gallium telluride (GaTe) (C2/m, #12), Sb on the Te site (SbTe), in the growth that favours it most by ML-r2SCAN+rVV10 with HSE06 band edges (remark: further charges may be stable) => defect formation energy with E_F halfway between the VBM and CBM 0.31 eV
indium tungsten oxide (In₆WO₁₂) (R-3, #148), interstitial H (Hᵢ) by an ML model of the study of a defect (r2SCAN, against HSE06's band edges, with one trapped carrier's self-interaction removed) (remark: further charges may be stable) => mid-gap defect formation energy in the most favourable chemical-potential limit -0.38 eV
Zn2SnO4 (Imma), N on O's site, in the growth that favours it most by ML-r2SCAN with HSE06 band edges (remark: further charges may be stable) => defect formation energy with E_F halfway between the VBM and CBM 2.76 eV
CuCd2GaTe4 (I-4), Na on Cd's site by an ML model of the study of a defect (r2SCAN, against HSE06's band edges) (remark: further charges may be stable) => mid-gap defect formation energy in the most favourable chemical-potential limit 0.38 eV
ordered Cd₀.₅Zn₀.₅Se (I-42d, #122), Au on the Zn site (AuZn), in the growth that favours it most by ML-r2SCAN+rVV10 with HSE06 band edges (remark: further charges may be stable) => defect formation energy with E_F halfway between the VBM and CBM 0.94 eV
triclinic magnesium pyroborate, Sc on the Mg site (ScMg), in the growth that favours it most by ML-r2SCAN with HSE06 band edges (remark: further charges may be stable) => defect formation energy with E_F halfway between the VBM and CBM 0.06 eV
ordered InAs₀.₅P₀.₅ (I-42d, #122), Mg on the In site (MgIn), in the growth that favours it most by ML-r2SCAN+rVV10 with HSE06 band edges (remark: further charges may be stable) => defect formation energy with E_F halfway between the VBM and CBM 0.63 eV
germanium telluride (GeTe) (R3m, #160), Ga on the Te site (GaTe), in the growth that favours it most by ML-r2SCAN+rVV10 with HSE06 band edges (remark: further charges may be stable) => defect formation energy with E_F halfway between the VBM and CBM 1.12 eV
magnesium carbonate (MgCO₃) (R-3c, #167), interstitial H (Hᵢ) by an ML model of the study of a defect (r2SCAN, against HSE06's band edges) (remark: further charges may be stable) => mid-gap defect formation energy in the most favourable chemical-potential limit 2.20 eV
Bi3PPbO9 (C2), P on Bi's site, in the growth that favours it most by ML-r2SCAN with HSE06 band edges (remark: further charges may be stable) => defect formation energy with E_F halfway between the VBM and CBM 2.30 eV
AgCd2InSe4 (I-42m), As on Se's site, in the growth that favours it most by ML-r2SCAN+rVV10 with HSE06 band edges (remark: further charges may be stable) => defect formation energy with E_F halfway between the VBM and CBM 1.40 eV
hafnium disulfide (HfS₂) (P-3m1, #164), native S interstitial (Sᵢ), in the growth that favours it most by ML-r2SCAN+rVV10 with HSE06 band edges (remark: further charges may be stable) => defect formation energy with E_F halfway between the VBM and CBM 1.59 eV
Ti₃SiO₈ (C222, #21), O monovacancy (VO), in the growth that favours it most by ML-r2SCAN with HSE06 band edges (remark: further charges may be stable) => defect formation energy with E_F halfway between the VBM and CBM -1.52 eV
platinum gallium sulfide (PtGaS) (P2₁, #4), Pt on the S site (PtS), in the growth that favours it most by ML-r2SCAN+rVV10 with HSE06 band edges (remark: further charges may be stable) => defect formation energy with E_F halfway between the VBM and CBM 1.86 eV
CaDyScSe4 (Pnma), interstitial Se, in the growth that favours it most by ML-r2SCAN with HSE06 band edges (remark: further charges may be stable) => defect formation energy with E_F halfway between the VBM and CBM 1.34 eV
carbon (C) (Pnnm, #58), monovacancy (VC), in the growth that favours it most by ML-r2SCAN with HSE06 band edges (remark: further charges may be stable) => defect formation energy with E_F halfway between the VBM and CBM 5.59 eV
AsP₅ (Cm, #8), S on the P site (SP), in the growth that favours it most by ML-r2SCAN+rVV10 with HSE06 band edges (remark: further charges may be stable) => defect formation energy with E_F halfway between the VBM and CBM 1.04 eV
sodium yttrium bromide (Na₃YBr₆) (P2₁/c, #14), interstitial H (Hᵢ) by an ML model of the study of a defect (r2SCAN+rVV10, against HSE06's band edges) (remark: further charges may be stable) => mid-gap defect formation energy in the most favourable chemical-potential limit 2.15 eV
indium aluminum phosphide (InAl₂P₃) (Cc, #9), O on the P site (OP), in the growth that favours it most by ML-r2SCAN with HSE06 band edges (remark: further charges may be stable) => defect formation energy with E_F halfway between the VBM and CBM 2.32 eV
Tl4Se3S3 (P21), N on Se's site by an ML model of the study of a defect (r2SCAN+rVV10, against HSE06's band edges) (remark: further charges may be stable) => mid-gap defect formation energy in the most favourable chemical-potential limit 3.37 eV
ordered Ga₀.₅Al₁.₅O₃ (R-3, #148), F on the O site (FO), in the growth that favours it most by ML-r2SCAN with HSE06 band edges (remark: further charges may be stable) => defect formation energy with E_F halfway between the VBM and CBM 0.55 eV
Ba2GeSb4S10 (P42/mbc), interstitial H, in the growth that favours it most by ML-r2SCAN+rVV10 with HSE06 band edges (remark: further charges may be stable) => defect formation energy with E_F halfway between the VBM and CBM 0.92 eV
MgIn2HfO6 (P1), interstitial Ag, in the growth that favours it most by ML-r2SCAN with HSE06 band edges (remark: further charges may be stable) => defect formation energy with E_F halfway between the VBM and CBM 3.68 eV
lanthanum gallium oxide (La₃GaO₆) (Cmc2₁, #36), interstitial H (Hᵢ), in the growth that favours it most by ML-r2SCAN with HSE06 band edges (remark: further charges may be stable) => defect formation energy with E_F halfway between the VBM and CBM 0.69 eV